Machine-learning estimates, not calculations

hexagonal NbB2(10-11) covered by cubic FeRh(110) | surrogate r2SCAN+rVV10 | interfacial work of separation 4.1 J m-2
orthorhombic V2MoO8(010) covered by cubic Co2FeSi(110) | surrogate r2SCAN+rVV10 (remark: this method failed a lab check: work of separation) | interfacial work of separation 2.55 J m-2
R-3m PtTe(0001) on R-3c Al2O3(0001) | surrogate r2SCAN+rVV10 (remark: this method failed a lab check: work of separation) | interfacial work of separation 0.52 J m-2
orthorhombic BaCu2S2(001) covered by orthorhombic RuAl2(001) | surrogate r2SCAN+rVV10 | interfacial work of separation 2.24 J m-2
orthorhombic PtGe(001) covered by hexagonal Sm(0001) | surrogate r2SCAN+rVV10 | interfacial work of separation 3.24 J m-2
InSe(0001) [P63/mmc] covered by monoclinic MgWO4(010) | surrogate r2SCAN+rVV10 | interfacial work of separation 0.25 J m-2
P63/mmc PtSb(10-10) on Fm-3m CaSe(100) | surrogate r2SCAN+rVV10 (remark: this method failed a lab check: work of separation) | interfacial work of separation 0.37 J m-2
cubic ZrIr3(100) covered by hexagonal NbSi2(0001) | surrogate r2SCAN+rVV10 | interfacial work of separation 5.42 J m-2
orthorhombic BiInO3(100) covered by tetragonal Si3Ge(210) [diamond structure (310)] | surrogate r2SCAN+rVV10 | interfacial work of separation 1.91 J m-2
TaN(11-20) [P-6m2] covered by trigonal Ta2N(10-10) | surrogate r2SCAN+rVV10 | interfacial work of separation 4.49 J m-2
cubic SrPd2(100) covered by cubic HfMo2(100) | surrogate r2SCAN+rVV10 | interfacial work of separation 4.1 J m-2
rhombohedral Ba3V2O8(0001) covered by tetragonal ThOSe(001) | surrogate r2SCAN+rVV10 | interfacial work of separation 0.26 J m-2